Machine-learning estimates, not calculations

crystal; method; remark; work of separation [J/m²]
RuAl(110) on SnO2(101) (rutile structure); ML-estimated r2SCAN+rVV10; this method failed a lab check: a work of adhesion's change between two substrates; 2.68
Fd-3m YRh2(100)/P6/mmm YSi2(10-10); ML-estimated r2SCAN+rVV10; -; 3.66